Estimates, from a fitted model

Columns: ML-estimated average volume per atom [Å³]; ML-estimated total thermal conductivity [W/(cm K)]
CuKLu$_2$Se$_4$ | 24.6 0.0152
Cl$_4$H$_{12}$S$_2$Se$_4$Sn | 16.98 0.0095
F$_5$Sb | 15.06 0.0257
HoKO$_4$Si | 14.04 0.0235
SAgP2H2RuO8 | 12.03 0.0163
Na5B19O31 | 10.61 0.0351
Ag$_4$Rb$_2$Se$_3$ | 26.0 0.00385
BaCl$_6$Si | 26.9 0.0098